Values estimated by a neural network

ML-r²SCAN predicts that monoclinic Na5AgO6 [C2/m] has a mean electron mass of 4.2 m_e.
ML-r2SCAN+rVV10 predicts that monolayer PbI2 on HfTe2 has a unrelaxed work of separation of 0.20 J/m².